Machine-learning estimates, not calculations

Q: What does ML-predicted DFT-HSE06 give for Ca on Hf's site next to Na on Hf's site in monoclinic HfO2 [P21/c]?
A: The binding energy of the complex ((Ca_{Hf}-Na_{Hf})⁰ from Ca_{Hf}⁰ + Na_{Hf}⁰, > 0 is attractive) is 1.13 eV.